According to ML-r2SCAN+rVV10, a-P–Se (7 at.% P and 93 at.% Se) (remark: a learned potential made the glass) has a Young's modulus E of 11.9 GPa.